## KSr2NbO5 (space group Immm), temperature: 300
ML-r2SCAN results
average LTC at 300 K excluding isotope scattering, from r2SCAN Boltzmann transport calculations: 2.4 W/m·K

## Cd2Si2SbP3 (space group C2)
ML-r2SCAN+rVV10 results
average LTC at 300 K excluding isotope scattering, from r2SCAN Boltzmann transport calculations: 8 W/m·K

## MgTl2Te4S (space group P1), at 300 K
ML-r2SCAN+rVV10 results
lattice thermal conductivity without isotope scattering: 0.4 W/m·K

## La3BeAlS7 (space group P6_3), at T = 300 K
ML-r2SCAN results
lattice thermal conductivity without isotope scattering: 2.4 W/m·K

## IrBiSb (space group P21/c), at 300 K
ML-r2SCAN results
lattice thermal conductivity without isotope scattering: 13 W/m·K

## Si3As2 (space group Cmmm), at T = 300 K
ML-r2SCAN results
lattice thermal conductivity without isotope scattering: 33 W/m·K

## La3WO6Br3 (space group P6_3/m), at T = 300 K
ML-r2SCAN results
lattice thermal conductivity without isotope scattering: 2.7 W/m·K

## AgSbTe2 (space group R3m)
ML-r2SCAN results
average LTC at 300 K excluding isotope scattering, from r2SCAN Boltzmann transport calculations: 0.6 W/m·K

## Tl2Mn2Mg11Bi2F34 (space group P-1), temperature: 300
ML-r2SCAN results
average LTC at 300 K excluding isotope scattering, from r2SCAN Boltzmann transport calculations: 1.3 W/m·K

## RaCdAsF (space group P4/nmm)
ML-r2SCAN+rVV10 results
average LTC at 300 K excluding isotope scattering, from r2SCAN Boltzmann transport calculations: 3 W/m·K

## Tm2CdS4 (space group R3)
ML-r2SCAN+rVV10 results
average LTC at 300 K excluding isotope scattering, from r2SCAN Boltzmann transport calculations: 3.0 W/m·K

## Ca2AlCrO5 (space group Ima2), at T = 300 K
ML-r2SCAN+U results
lattice thermal conductivity without isotope scattering: 5 W/m·K

## SrLa2HfZrO8 (space group I-4)
ML-r2SCAN results
average LTC at 300 K excluding isotope scattering, from r2SCAN Boltzmann transport calculations: 2.7 W/m·K

## Cs3Fe2Cl9 (space group P-3m1), at T = 300 K
ML-r2SCAN+U+rVV10 results
lattice thermal conductivity without isotope scattering: 0.8 W/m·K

## Ag2GeO2 (space group P2_12_12_1), at T = 300 K
ML-r2SCAN results
lattice thermal conductivity without isotope scattering: 1.0 W/m·K

## Ba2Gd2Si4O13 (space group C2/c), at T = 300 K
ML-r2SCAN results
lattice thermal conductivity without isotope scattering: 2.4 W/m·K

## InAl2Sb3 (space group P21), at 300 K
ML-r2SCAN+rVV10 results
lattice thermal conductivity without isotope scattering: 15 W/m·K

## Li3AlTe2O6(AsO4)2 (space group P-1), at T = 300 K
ML-r2SCAN results
lattice thermal conductivity without isotope scattering: 3 W/m·K

## MnPtAsO6 (space group C2/c), at T = 300 K
ML-r2SCAN+U results
lattice thermal conductivity without isotope scattering: 13 W/m·K

## Ag6TaNbS8 (space group P-4m2), at 300 K
ML-r2SCAN+rVV10 results
lattice thermal conductivity without isotope scattering: 1.5 W/m·K

## Tl2Au4Se3 (space group Pmmn), at T = 300 K
ML-r2SCAN results
lattice thermal conductivity without isotope scattering: 0.4 W/m·K

## Hf3Ag4Te2S6 (space group R3m)
ML-r2SCAN+rVV10 results
average LTC at 300 K excluding isotope scattering, from r2SCAN Boltzmann transport calculations: 1.2 W/m·K

## CuGaSeS (space group I2_12_12_1), at T = 300 K
ML-r2SCAN results
lattice thermal conductivity without isotope scattering: 7 W/m·K

## Mg15Ti3Mn3NiO28 (space group Cmmm), at T = 300 K
ML-r2SCAN+U results
lattice thermal conductivity without isotope scattering: 16 W/m·K

## MnPd(SO4)2 (space group C2/m), at T = 300 K
ML-r2SCAN results
lattice thermal conductivity without isotope scattering: 2.7 W/m·K

## Sr2Cu2TiSe5 (space group P1)
ML-r2SCAN results
average LTC at 300 K excluding isotope scattering, from r2SCAN Boltzmann transport calculations: 0.8 W/m·K

## Ba3Si4HgGe3As4 (space group I212121), temperature: 300
ML-r2SCAN+rVV10 results
average LTC at 300 K excluding isotope scattering, from r2SCAN Boltzmann transport calculations: 0.7 W/m·K

## LaZnPO (space group P4/nmm), temperature: 300
ML-r2SCAN results
average LTC at 300 K excluding isotope scattering, from r2SCAN Boltzmann transport calculations: 8 W/m·K

## SrCaAg2Sb2 (space group P-3m1), at 300 K
ML-r2SCAN results
lattice thermal conductivity without isotope scattering: 1.5 W/m·K

## BaNiGeO4 (space group P4_122), at T = 300 K
ML-r2SCAN+U results
lattice thermal conductivity without isotope scattering: 3 W/m·K

## NaScO2 (space group Pna2_1), temperature: 300
ML-r2SCAN results
average LTC at 300 K excluding isotope scattering, from r2SCAN Boltzmann transport calculations: 7 W/m·K

## MgCd2Te3 (space group Cmc21)
ML-r2SCAN+rVV10 results
average LTC at 300 K excluding isotope scattering, from r2SCAN Boltzmann transport calculations: 3 W/m·K